Estimated by a model fitted to DFT

P6/mmm YB$_{2}$ (10$\bar{1}$1) grown on C2/m HgCdO$_{2}$ (11$\bar{1}$) by ML-predicted r2SCAN+rVV10 (remark: this method failed a lab check: work of separation) -> work of separation (WoS) 3.3 J m⁻²
Cmcm Ta$_{3}$N$_{5}$ (001) grown on C222$_{1}$ Y$_{3}$TaO$_{7}$ (100) by ML-predicted r2SCAN+rVV10 -> work of separation (WoS) 1.78 J m⁻²
P2$_{1}$3 CoSi (100) grown on I$\bar{4}$2m Cu$_{2}$ZnSiTe$_{4}$ (001) by ML-predicted r2SCAN+rVV10 (remark: this method failed a lab check: work of separation) -> work of separation (WoS) 1.58 J m⁻²
Ta(110) on MgWO4(010) (wolframite structure) by ML-predicted r2SCAN+rVV10 (remark: this method failed a lab check: a work of adhesion's change between two substrates) -> interfacial cleavage energy 1.69 J m⁻²
Pm$\bar{3}$m LuMg (110) grown on F$\bar{4}$3m BN (110) by ML-predicted r2SCAN+rVV10 (remark: this method failed a lab check: work of separation) -> work of separation (WoS) 1.91 J m⁻²
Im-3m Ta(110) on I4/mmm Rb2CaH4(001) by ML-predicted r2SCAN+rVV10 (remark: this method failed a lab check: work of separation) -> work of separation (WoS) 0.55 J m⁻²
I4/mmm OsAl$_{2}$ (001) grown on R$\bar{3}$m Bi$_{2}$GeTe$_{4}$ (0001) by ML-predicted r2SCAN+rVV10 -> work of separation (WoS) 0.89 J m⁻²
P4/nmm CuMnAs(001) on Pa-3 CuS2(100) by ML-predicted r2SCAN+rVV10 -> work of separation (WoS) 2.02 J m⁻²
Fm$\bar{3}$m Au (100) grown on P2$_{1}$3 PdGa (100) by ML-predicted r2SCAN+rVV10 -> work of separation (WoS) 2.41 J m⁻²
R-3m MoB2(01-12) on Im-3m Fe(100) by ML-predicted r2SCAN+rVV10 -> work of separation (WoS) 3.87 J m⁻²
P6/mmm VB$_{2}$ (10$\bar{1}$2) grown on P2$_{1}$3 FeSi (110) by ML-predicted r2SCAN+rVV10 (remark: this method failed a lab check: work of separation) -> work of separation (WoS) 4.74 J m⁻²
F-43m CdS(110) on R-3m B6P(10-11) by ML-predicted r2SCAN+rVV10 -> work of separation (WoS) 1.78 J m⁻²
P4/nmm TaMoN (001) grown on Fm$\bar{3}$m PbS (111) by ML-predicted r2SCAN+rVV10 (remark: this method failed a lab check: work of separation) -> work of separation (WoS) 0.59 J m⁻²
Pm$\bar{3}$m MgPd (100) grown on P$\bar{4}$m2 InGaSb$_{2}$ (100) [zincblende (110)] by ML-predicted r2SCAN+rVV10 (remark: this method failed a lab check: work of separation) -> work of separation (WoS) 2.16 J m⁻²
Fm$\bar{3}$m Cu (110) grown on I4$_{1}$/a SrWO$_{4}$ (001) by ML-predicted r2SCAN+rVV10 (remark: this method failed a lab check: work of separation) -> work of separation (WoS) 0.71 J m⁻²
Pnma ZrPtGe (101) grown on Fm$\bar{3}$m Ag (111) by ML-predicted r2SCAN+rVV10 -> work of separation (WoS) 2.29 J m⁻²